Estimated by a model fitted to DFT

Crystal  Functional  Remark  Work of separation [J/m²]
V(110)/β-gallia-type Ga<sub>2</sub>O<sub>3</sub>(010) stack  ML-r²SCAN+rVV10  this method failed a lab check: a work of adhesion's change between two substrates  3.9
tetragonal FeNi(001)/fluorite-type PtIn<sub>2</sub>(111) junction  ML-r²SCAN+rVV10  -  2.5
Pm-3m TiIr3(110) on Pnma GeSe(001)  ML-r²SCAN+rVV10  this method failed a lab check: work of separation  2.8
rhombohedral LiRhO<sub>2</sub>(10-14)/rhombohedral KSmS<sub>2</sub>(10-14) junction  ML-r²SCAN+rVV10  -  1
pyrite-type RuTe<sub>2</sub>(111)/zinc-blende AlSb(111)A junction  ML-r²SCAN+rVV10  -  1.6
Pm-3m YZn(100) on P41212 SiO2(101)  ML-r²SCAN+rVV10  this method failed a lab check: work of separation  3
β-WP<sub>2</sub>(010)/orthorhombic Ta<sub>5</sub>B<sub>6</sub>(010) junction  ML-r²SCAN+rVV10  -  2.8
hexagonal La(0001)/fluorite-type NiSi<sub>2</sub>(111) junction  ML-r²SCAN+rVV10  -  3.3
P63/mmc Ti2GaC(0001) on P63/mmc LiO(10-12)  ML-r²SCAN+rVV10  this method failed a lab check: work of separation  9.1
L12 Ni<sub>3</sub>Si(110)/orthorhombic LaYO<sub>3</sub>(100) junction  ML-r²SCAN+rVV10  this method failed a lab check: work of separation  2.2
cubic LaSe(100)/hexagonal YB<sub>2</sub>(10-11) junction  ML-r²SCAN+rVV10  -  1.3
Mg(0001)/NaF(001) stack  ML-r²SCAN+rVV10  this method failed a lab check: a work of adhesion's change between two substrates  0.3
rhombohedral Tl<sub>2</sub>O(0001)/trigonal TiS<sub>2</sub>(0001) junction  ML-r²SCAN+rVV10  -  0.4
R-3 CaPtF6(01-12) on Immm Li2PdO2(011)  ML-r²SCAN+rVV10  -  0.8
tetragonal CoPt(001)/cubic MgPd(111) junction  ML-r²SCAN+rVV10  -  3.2
cubic TiRu(110)/monoclinic Lu<sub>2</sub>WO<sub>6</sub>(001) junction  ML-r²SCAN+rVV10  this method failed a lab check: work of separation  2.9